ML-DFT-HSE06 predicts that melt-quenched amorphous Se₆₄S₂₅Sb₁₁ (remark: a learned potential made the glass) has a predicted band gap (tail states excluded) of 2.01 eV.

ML-DFT-HSE06 gives melt-quenched amorphous As₆₃S₃₂Se₅ (remark: a learned potential made the glass) a predicted band gap (tail states excluded) of 2.12 eV.

ML-r2SCAN+D3 gives melt-quenched amorphous Te₈₈Sb₁₂ (remark: a learned potential made the glass) a predicted band gap (tail states excluded) of 0.85 eV.

ML-r2SCAN+D3 gives melt-quenched amorphous Te₄₇S₃₆Ge₁₁As₆ (remark: a learned potential made the glass) a predicted band gap (tail states excluded) of 1.26 eV.

ML-DFT-r2SCAN gives melt-quenched amorphous Si₀.₆₄Al₀.₃₃Y₀.₀₃O₁.₃₂N₀.₃₃ (remark: a learned potential made the glass) a predicted electronic band gap taking tail states into account of 3.80 eV.

ML-DFT-r2SCAN gives melt-quenched amorphous TiO₂-Ta₂O₅-GeO₂ (molar ratio 82.1:15.6:2.3) (remark: a learned potential made the glass) a predicted electronic band gap taking tail states into account of 2.93 eV.

ML-DFT-HSE06 predicts that melt-quenched amorphous Se₆₇Si₁₉Ga₁₄ (remark: a learned potential made the glass) has a predicted band gap (tail states excluded) of 2.53 eV.

ML-DFT-r2SCAN predicts that amorphous Si73Al27 oxynitride with 35% N (remark: a learned potential made the glass) has a predicted electronic band gap taking tail states into account of 3.73 eV.

ML-DFT-HSE06 predicts that melt-quenched amorphous Si₀.₅₂Y₀.₄₈O₁.₂₂N₀.₃₆ (remark: a learned potential made the glass) has a predicted electronic band gap taking tail states into account of 4.55 eV.

ML-DFT-HSE06 predicts that melt-quenched amorphous Se₃₉S₃₇Ge₁₆Si₈ (remark: a learned potential made the glass) has a predicted band gap (tail states excluded) of 2.74 eV.

ML-r2SCAN+D3 gives amorphous As16Ge24Ga19Se41 (remark: a learned potential made the glass) a predicted band gap (tail states excluded) of 1.55 eV.

ML-DFT-HSE06 predicts that melt-quenched amorphous Se₅₈Sb₂₁Ge₂₁ (remark: a learned potential made the glass) has a predicted band gap (tail states excluded) of 1.96 eV.